{"compound": "CaFr₂K₂Cl₆", "space_group": "C2/m, monoclinic", "method": "ML-r²SCAN with spin–orbit coupling", "spin-splitting parameter α of the conduction band [eV Å]": 0.0000}
{"compound": "Mn₂CuCaBa₂F₁₄", "space_group": "C2/c, monoclinic", "system": "temperature: 300 K", "method": "ML-r²SCAN+U", "lattice thermal diffusivity αL [mm²/s]": 0.48}